Surrogate-model predictions

compound & space group & case & functional & remark & result \\
\hline
4H-SiC & P63mc & nearest-neighbour configuration of one S atom in place of a host C atom and Cl on the Si sublattice & ML-HSE06 & - & binding energy associated with Cl_Si(+1) + S_C(+2) → Cl_Si–S_C(+3) 0.2 eV \\
wurtzite GaN & - & As on N's site next to interstitial Ni & ML-predicted HSE06 & shallow levels aren't counted & transition level above valence band (+1/0) 1.89 eV \\
wurtzite AlN & - & As at a site normally held by N paired with the Sc-on-Al substitution at nearest-neighbour distance & surrogate HSE06 & shallow levels aren't counted & ε(+2/+1) measured down from the conduction band edge 4.75 eV \\
α-CaF2 & - & La on the Ca site next to a Li atom at an interstitial site & ML-estimated HSE06 & shallow levels aren't counted & transition level above valence band (0/-1) 9.38 eV \\
Y2O3 & Ia-3 & Lu hopping via vacancies, bixbyite, on Y's site, paired with a vacancy of Y, charge -3 & estimated HSE06 & - & kinetic barrier to long-range diffusion 2.89 eV \\
monoclinic ZrO2 & - & one Y atom in place of a host Zr atom directly beside one P atom in place of a host O atom & estimated HSE06 & - & binding energy evaluated at the conduction band's bottom -0.22 eV \\
Ga2O3 & C2/m & diffusing W interstitials in the +2 charge state, β-phase & ML-predicted HSE06 & - & migration energy 1.44 eV \\
cubic BN & - & Cl_N substitutional defect next to Sr substituting for B & ML-estimated HSE06 & shallow levels aren't counted & +1/0 level relative to the VBM 5.37 eV \\
C & Fd-3m & one Co atom in an interstitial position immediately neighbouring the C interstitial & surrogate HSE06 & - & binding energy of the 0 complex 3.86 eV \\
bulk 2H-WSe2 & - & Hf on W's site next to a vacancy of Se & ML-HSE06 & shallow levels aren't counted & energy of the -1/-2 transition above the valence band top 0.68 eV \\
rutile GeO2 & P42/mnm & Ga atom occupying a Ge site next to an In atom occupying a Ge site & estimated HSE06 & - & binding energy of the neutral pair 0.59 eV \\
silicon & - & Cu_Si-Ni_i pair & surrogate HSE06 & shallow levels aren't counted & energy of the 0/-1 transition below the conduction band bottom 0.64 eV \\
germanium & - & platinum in place of one germanium atom paired with an extra, interstitial manganese atom & ML-predicted HSE06 & - & binding energy (positive if they attract) (Pt_Ge(-1) + Mn_i(0) → Pt_Ge–Mn_i(-1)) 1.31 eV \\
monoclinic HfO2 & P21/c & Na occupying one Hf site in the first coordination shell of substitutional Al on the Hf site & ML-predicted HSE06 & - & binding energy of the -1 complex 1.35 eV \\
anatase TiO2 & - & Sb interstitial [+3] & ML-r2SCAN & - & activation energy for migration 1.44 eV \\
CuAu-type InGaAs2 & - & complex of Y substituting for Ga and a vacant As site at nearest-neighbour separation, an ordered alloy & ML-estimated HSE06 & - & binding energy for all-neutral constituents 0.48 eV \\
zinc-blende GaP & - & Ca_Ga substitutional defect as a nearest neighbour of the Cd-on-Ga substitution & ML-HSE06 & - & fixed-charge binding energy for Ca_Ga(-1) + Cd_Ga(-1) + 2 h⁺ → Ca_Ga–Cd_Ga(0) 0.11 eV \\
SiGe & F-43m & vanadium migration by the interstitial mechanism, ordered zinc-blende, charge +2 & surrogate r2SCAN & - & migration barrier 1.43 eV \\
zinc-blende CdTe & F-43m & substitutional phosphorus on the tellurium sublattice next to strontium in place of one cadmium atom & ML-predicted HSE06 & - & binding energy, neutral complex from neutral partners 0.3 eV \\
β-Si3N4 & - & Na on Si's site next to Zr on Si's site & ML-HSE06 & shallow levels aren't counted & ε(-1/-2) referenced to the valence band edge 2.27 eV \\
bixbyite In2O3 & - & S substituting for O and substitutional P on the In site side by side & surrogate HSE06 & shallow levels aren't counted & transition level above valence band (+2/0) 2.39 eV \\
sapphire (Al2O3) & - & Ge on Al's site next to interstitial Cr & ML-predicted HSE06 & shallow levels aren't counted & ε(+2/+1) above the valence band maximum 4.37 eV \\
cassiterite (SnO₂) & - & complex formed by the vanadium interstitial and Sn-site Y & ML-HSE & shallow levels aren't counted & E(2+/1+) - E_VBM 2.43 eV \\
orthorhombic Si2N2O & - & Cl on N's site next to P on N's site & ML-predicted HSE06 & shallow levels aren't counted & transition level above valence band (0/-2) 5.68 eV \\
α-quartz SiO2 & P3221 & nearest-neighbor pair of interstitial potassium and interstitial hydrogen & ML-estimated HSE06 & - & binding energy when E_F lies at the valence band's top -0.99 eV \\
zircon, ZrSiO4 & - & niobium substituting for silicon paired with substitutional oxygen on the silicon sublattice & ML-estimated HSE06 & - & binding energy (positive if they attract) (Nb_Si(-1) + O_Si(-2) → Nb_Si–O_Si(-3)) 1.23 eV \\
rhombohedral LaAlO3 & - & interstitial La in the first coordination shell of H at an interstitial site & surrogate HSE06 & - & complex binding energy, H_i(+1) + La_i(+3) → H_i–La_i(+4) -0.14 eV \\
zinc-blende InP & F-43m & substitutional Sr on the In site and a single Ni interstitial side by side & ML-estimated HSE06 & - & binding energy of the +1 complex 0.91 eV \\
zinc-blende GaAs & - & 1NN complex of the Cr interstitial with an extra C atom between lattice sites & ML-HSE06 & shallow levels aren't counted & energy of the 0/-1 transition above the valence band top 1.23 eV \\
rock-salt MgO & - & F on the O sublattice and C occupying one O site on neighbouring sites & estimated HSE06 & - & binding energy (positive if they attract) (C_O(+1) + F_O(+1) → C_O–F_O(+2)) -0.2 eV \\
Hf0.5Zr0.5O2 in hafnia's polar orthorhombic form, with Hf and Zr in alternate (001) planes & - & Ag substituting for Zr next to Ba on the Zr sublattice & ML-HSE06 & - & binding energy associated with Ag_Zr(-1) + Ba_Zr(0) → Ag_Zr–Ba_Zr(-1) 1.16 eV \\